Machine-learning estimates, not calculations

1. alpha-Al2O3, defect pair of N replacing O and interstitial vanadium: surrogate HSE binding energy (positive if they attract) (Fermi level at mid-gap) 1.95 eV
2. zinc-blende CdTe (F-43m), As on Cd's site next to interstitial Fe: ML-HSE binding energy (positive if they attract) (As_Cd(0) + Fe_i(0) → As_Cd–Fe_i(0)) 0.64 eV
3. tetragonal O3SrTi (I4/mcm), defect pair of Al replacing Sr and N replacing O: ML-HSE binding energy (positive if they attract) (Al_Sr(+1) + N_O(+7) → Al_Sr–N_O(+8)) 1.03 eV
4. β-CSi, defect pair of In replacing C and interstitial Na: ML-predicted HSE binding energy (positive if they attract) (In_C(+1) + Na_i(+1) → In_C–Na_i(+2)) 0.17 eV
5. alpha-Ge, defect pair of P at a substitutional site and Te at a substitutional site: ML-predicted HSE binding energy (positive if they attract) (P_Ge(+1) + Te_Ge(+2) + 2 e⁻ → P_Ge–Te_Ge(+1)) 0.33 eV
6. O4SiZr (I41/amd), defect pair of Ga replacing O and a vacant Si site: ML-estimated HSE binding energy (positive if they attract) (Ga_O(+4) + v_Si(0) → Ga_O–v_Si(+4)) 7.92 eV
7. monoclinic HfO2 (P21/c), defect pair of a Hf-on-O antisite defect and interstitial Fe: ML-predicted HSE binding energy (positive if they attract) (between neutral defects) 1.3 eV
8. bixbyite In2O3 (Ia-3), defect pair of Mo replacing In and interstitial vanadium: ML-predicted HSE binding energy (positive if they attract) (Mo_In(+1) + vanadium_i(+1) + e⁻ → Mo_In–vanadium_i(+1)) 0.49 eV
9. anatase TiO2 (I41/amd), Zr on Ti's site next to interstitial N: estimated HSE binding energy (positive if they attract) (Zr_Ti(0) + N_i(-1) → Zr_Ti–N_i(-1)) 0.08 eV
10. rutile O2Sn (P42/mnm), defect pair of In replacing Sn and interstitial Be: ML-HSE binding energy (positive if they attract) (Fermi level at the conduction band's bottom) 1.2 eV
11. wurtzite AlN (P63mc), Li on Al's site next to Lu on Al's site: estimated HSE binding energy (positive if they attract) (Li_Al(-1) + Lu_Al(0) → Li_Al–Lu_Al(-1)) 0.25 eV
12. baddeleyite (O2Zr), defect pair of Re replacing Zr and Sc replacing Zr: ML-HSE binding energy (positive if they attract) (Re_Zr(0) + Sc_Zr(-1) → Re_Zr–Sc_Zr(-1)) 0.07 eV
13. Si2N2O (Cmc21), La on Si's site next to O on N's site: ML-estimated HSE binding energy (positive if they attract) (La_Si(-1) + O_N(-1) → La_Si–O_N(-2)) 0.64 eV
14. cubic O3Y2, defect pair of I replacing O and Sr replacing Y: ML-predicted HSE binding energy (positive if they attract) (I_O(-1) + Sr_Y(-1) → I_O–Sr_Y(-2)) 0.09 eV
15. quartz-type GeO2, defect pair of a vacant Ge site and interstitial Be: ML-predicted HSE binding energy (positive if they attract) (Fermi level at the conduction band's bottom) 3.39 eV
16. diamond cubic Si (Fd-3m), P on Si's site next to Pd on Si's site: estimated HSE binding energy (positive if they attract) (Fermi level at the conduction band's bottom) 0.98 eV
17. monoclinic Ga2O3, defect pair of Si replacing O and interstitial Li: surrogate HSE binding energy (positive if they attract) (between neutral defects) 1.19 eV
18. rock-salt MgO, defect pair of I replacing O and Li replacing Mg: surrogate HSE binding energy (positive if they attract) (I_O(+3) + Li_Mg(+1) → I_O–Li_Mg(+4)) 2.64 eV
19. β-Si3N4 (P63/m), Fe on Si's site next to Se on N's site: ML-estimated HSE binding energy (positive if they attract) (Fe_Si(-2) + Se_N(+1) → Fe_Si–Se_N(-1)) 2.15 eV
20. quartz (O2Si) (P3221), defect pair of Cd replacing Si and interstitial F: estimated HSE binding energy (positive if they attract) (Cd_Si(0) + F_i(+1) → Cd_Si–F_i(+1)) 1.23 eV
21. wurtzite ZnO (P63mc), Ag on Zn's site next to Ca on Zn's site: estimated HSE binding energy (positive if they attract) (between neutral defects) 0.1 eV
22. indium gallium zinc oxide (InGaZnO4) (P2/m), defect pair of Si replacing Zn and Sr replacing Ga, chemically ordered alloy: ML-predicted HSE binding energy (positive if they attract) (Si_Zn(+2) + Sr_Ga(0) → Si_Zn–Sr_Ga(+2)) 0.37 eV
23. fluorite CaF2, defect pair of Ga replacing Ca and Te replacing F: ML-estimated HSE binding energy (positive if they attract) (Fermi level at the conduction band's bottom) 0.63 eV
24. cubic O3Sc2, defect pair of Ba replacing Sc and S replacing O: estimated HSE binding energy (positive if they attract) (Ba_Sc(+1) + S_O(+4) → Ba_Sc–S_O(+5)) 1.35 eV
25. C (Fd-3m), defect pair of Al at a substitutional site and interstitial O: surrogate HSE binding energy (positive if they attract) (between neutral defects) 2.07 eV
26. hafnon (HfO4Si), defect pair of Y replacing Hf and interstitial Cu: ML-HSE binding energy (positive if they attract) (Y_Hf(-1) + Cu_i(-1) → Y_Hf–Cu_i(-2)) -0.08 eV
27. zinc-blende AsGa (F-43m), defect pair of Ni replacing Ga and Te replacing As: ML-estimated HSE binding energy (positive if they attract) (Ni_Ga(-1) + Te_As(+1) → Ni_Ga–Te_As(0)) 0.47 eV
28. cubic InP (F-43m), defect pair of Al replacing In and Si replacing P: estimated HSE binding energy (positive if they attract) (between neutral defects) 0.06 eV
29. rhombohedral AlLaO3, defect pair of an Al-on-La antisite defect and Ta replacing La: surrogate HSE binding energy (positive if they attract) (Al_La(-1) + Ta_La(-1) → Al_La–Ta_La(-2)) 0.49 eV
30. hexagonal La2O3, defect pair of P replacing La and P replacing O: ML-HSE binding energy (positive if they attract) (P_La(-3) + P_O(-1) → P_La–P_O(-4)) 0.93 eV
31. ordered Hf0.5Zr0.5O2 (Pc), defect pair of F replacing O and interstitial N, chemically ordered alloy: ML-HSE binding energy (positive if they attract) (F_O(+1) + N_i(+2) → F_O–N_i(+3)) -0.16 eV
32. zinc-blende SiGe (F-43m), Al on Si's site next to Mn on Ge's site, an ordered alloy: ML-estimated HSE binding energy (positive if they attract) (Al_Si(-1) + Mn_Ge(0) → Al_Si–Mn_Ge(-1)) 0.22 eV